Neural-network predictions (not first-principles results):

Task: estimate the ML-r²SCAN+rVV10 result for orthorhombic TiGe2 (111) on a cubic AlP (110) substrate (remark: this method failed a lab check).
Answer: separation work 0.98 J/m²

Task: estimate the ML-r²SCAN+rVV10 result for tetragonal CoPt (100) on an orthorhombic AlGaN2 (010) [wurtzite (10-10)] substrate (remark: this method failed a lab check).
Answer: separation work 2.65 J/m²

Task: estimate the ML-r²SCAN+rVV10 result for cubic ZrIr3 (100) on a rhombohedral KSmS2 (10-14) substrate (remark: this method failed a lab check).
Answer: separation work 1.91 J/m²

Task: estimate the ML-r²SCAN+rVV10 result for delafossite PtCoO2 (0001) on a trigonal V6C5 (0001) substrate, coincidence cell 2 (remark: this method failed a lab check).
Answer: separation work 6.81 J/m²

Task: estimate the ML-r²SCAN+rVV10 result for R-3m SnSb2Te4(0001) on P-31m SrSb2O6(11-20), fit 2 (remark: this method failed a lab check).
Answer: separation work 0.39 J/m²

Q: What does ML-r²SCAN+rVV10 give for cubic CaS (100) on an α-Ta (110) substrate (remark: this method failed a lab check)?
A: The separation work is 1.49 J/m².

Q: What does ML-r²SCAN+rVV10 give for oP10-CrB4 (100) on a TiO2 (100) (P42/mnm) substrate (remark: this method failed a lab check)?
A: The separation work is 2.33 J/m².

Q: What does ML-r²SCAN+rVV10 give for Co2Si-type Ni2Ge (001) on a monoclinic ZrS3 (001) substrate (remark: this method failed a lab check)?
A: The separation work is 1.42 J/m².

Q: What does ML-r²SCAN+rVV10 give for tetragonal Cu2CdSnS4 (103) on a rhombohedral NdAlO3 (01-12) substrate (remark: this method failed a lab check)?
A: The separation work is 1.42 J/m².

Q: What does ML-r²SCAN+rVV10 give for NaCl-type ThP (100) on a cubic Ge (111) substrate, coincidence cell 3 (remark: this method failed a lab check)?
A: The separation work is 1.69 J/m².

Q: What does ML-r²SCAN+rVV10 give for tetragonal Ba4Sb2O (101) on an orthorhombic Si2CN4 (100) substrate (remark: this method failed a lab check)?
A: The separation work is 1.27 J/m².

Q: What does ML-r²SCAN+rVV10 give for Fm-3m Ag(100) on R-3m CsTmSe2(0001) (remark: this method failed a lab check)?
A: The separation work is 0.28 J/m².

Task: estimate the ML-r²SCAN+rVV10 result for Pbcn CaNb2O6(110) on C2/m AlNbO4(110) (remark: this method failed a lab check).
Answer: separation work 1.34 J/m²

Q: What does ML-r²SCAN+rVV10 give for P42/mnm ZnF2(100) on F-43m InSb(110) (remark: this method failed a lab check)?
A: The separation work is 0.61 J/m².

Q: What does ML-r²SCAN+rVV10 give for I41/amd Sn(110) on P-4m2 Si3Ge(110) [diamond structure (100)] (remark: this method failed a lab check)?
A: The separation work is 1.73 J/m².

Task: estimate the ML-r²SCAN+rVV10 result for TiAl3-type NbGa3 (101) on a tetragonal BaO2 (110) substrate (remark: this method failed a lab check).
Answer: separation work 2.01 J/m²

Q: What does ML-r²SCAN+rVV10 give for Fm-3m CdO(100) on Pnma CsPbBr3(010) (remark: this method failed a lab check)?
A: The separation work is 0.67 J/m².

Task: estimate the ML-r²SCAN+rVV10 result for fluorite-type PtIn2 (110) on a monoclinic Cu2SiSe3 (010) substrate (remark: this method failed a lab check).
Answer: separation work 1.03 J/m²

Task: estimate the ML-r²SCAN+rVV10 result for hexagonal Ho (0001) on a hexagonal Sc2O2S (0001) substrate, coincidence cell 2 (remark: this method failed a lab check).
Answer: separation work 1.66 J/m²

Q: What does ML-r²SCAN+rVV10 give for orthorhombic SrSn (111) on an orthorhombic ScAlN2 (010) [wurtzite (10-10)] substrate, coincidence cell 2 (remark: this method failed a lab check)?
A: The separation work is 1.26 J/m².

Q: What does ML-r²SCAN+rVV10 give for P212121 BaSiO3(001) on I4/mmm Ba2ZrS4(001) (remark: this method failed a lab check)?
A: The separation work is 0.65 J/m².

Q: What does ML-r²SCAN+rVV10 give for Cmcm Gd3NbO7(010) on Fm-3m BaO(100) (remark: this method failed a lab check)?
A: The separation work is 0.85 J/m².

Q: What does ML-r²SCAN+rVV10 give for cuprite Cu2O (110) on a hexagonal CaAgAs (10-10) substrate (remark: this method failed a lab check)?
A: The separation work is 2.13 J/m².

Task: estimate the ML-r²SCAN+rVV10 result for face-centered cubic Ag (100) on a M-LiTa3O8 (110) substrate (remark: this method failed a lab check).
Answer: separation work 0.56 J/m²

Task: estimate the ML-r²SCAN+rVV10 result for cubic GaAs (100) on a hexagonal Ta4AlC3 (0001) substrate (remark: this method failed a lab check).
Answer: separation work 3.30 J/m²

Task: estimate the ML-r²SCAN+rVV10 result for trigonal GaPO4 (0001) on a hexagonal LaSeF (10-12) substrate (remark: this method failed a lab check).
Answer: separation work 1.80 J/m²

Task: estimate the ML-r²SCAN+rVV10 result for Fm-3m NaH(100) on C2/c VS4(11-1) (remark: this method failed a lab check).
Answer: separation work 0.23 J/m²

Q: What does ML-r²SCAN+rVV10 give for tetragonal CuAl2 (101) on a cubic CoSi (100) substrate (remark: this method failed a lab check)?
A: The separation work is 2.93 J/m².

Task: estimate the ML-r²SCAN+rVV10 result for cubic LaMg2 (100) on an orthorhombic Sr2Nb2O7 (010) substrate (remark: this method failed a lab check).
Answer: separation work 1.52 J/m²

Task: estimate the ML-r²SCAN+rVV10 result for Pmmn Cu3Sn(001) on P21/c HfO2(11-1) (remark: this method failed a lab check).
Answer: separation work 0.72 J/m²

Task: estimate the ML-r²SCAN+rVV10 result for cubic VH2 (110) on a hexagonal MoSe2 (0001) substrate, coincidence cell 2 (remark: this method failed a lab check).
Answer: separation work 0.78 J/m²

Task: estimate the ML-r²SCAN+rVV10 result for marcasite-type NiSb2 (010) on a tetragonal Cu2WS4 (001) substrate (remark: this method failed a lab check).
Answer: separation work 0.29 J/m²